Q: What does ML-r2SCAN+rVV10 with HSE06 band edges give for monolayer GeS on IrTe2 (remark: this method failed a lab check)?
A: The Schottky barrier Φ_n is 1.69 eV.

Q: What does ML-r2SCAN+rVV10 with HSE06 band edges give for Ru(10-11)/antimonene monolayer (remark: this method failed a lab check)?
A: The Schottky barrier Φ_n is 0.95 eV.

Q: What does ML-r2SCAN+rVV10 with HSE06 band edges give for WSi2(110)/MoSSe monolayer (S side down) (remark: this method failed a lab check)?
A: The Schottky barrier Φ_n is 0.44 eV.

Q: What does ML-r2SCAN+rVV10 with HSE06 band edges give for monolayer SnSe on Pd(110) (remark: this method failed a lab check)?
A: The Schottky barrier Φ_n is 0.75 eV.

Task: estimate the ML-r2SCAN+rVV10 with HSE06 band edges result for monolayer MoTe2 on CoSi2(111) (remark: this method failed a lab check).
Answer: Schottky barrier Φ_n 1.08 eV

Task: estimate the ML-r2SCAN+rVV10 with HSE06 band edges result for CoSi2(110)/MoSSe monolayer (Se side down) (remark: this method failed a lab check).
Answer: Schottky barrier Φ_n 0.82 eV

Task: estimate the ML-r2SCAN+rVV10 with HSE06 band edges result for PtTe/antimonene monolayer (remark: this method failed a lab check).
Answer: Schottky barrier Φ_n 1.11 eV

Task: estimate the ML-r2SCAN+rVV10 with HSE06 band edges result for monolayer GaSe on Td-WTe2 (remark: this method failed a lab check).
Answer: Schottky barrier Φ_n 1.26 eV

Q: What does ML-r2SCAN+rVV10 with HSE06 band edges give for Ga(010)/GaSe monolayer (remark: this method failed a lab check)?
A: The Schottky barrier Φ_n is 1.03 eV.

Task: estimate the ML-r2SCAN+rVV10 with HSE06 band edges result for monolayer MoSi2N4 on NbC(100) (remark: this method failed a lab check).
Answer: Schottky barrier Φ_n 0.05 eV

Q: What does ML-r2SCAN+rVV10 with HSE06 band edges give for Cu(111)/HfSe2 monolayer (remark: this method failed a lab check)?
A: The Schottky barrier Φ_n is 0.17 eV.

Q: What does ML-r2SCAN+rVV10 with HSE06 band edges give for monolayer GaS on Sn(100) (remark: this method failed a lab check)?
A: The Schottky barrier Φ_n is 0.67 eV.